crystal  space group  case  functional  remark  acceptor ionization energy (-1/0) [eV]
Bi8SbIr7O24  P21  O vacancy  ML-DD-RSH-CAM  further charges may be stable  1.0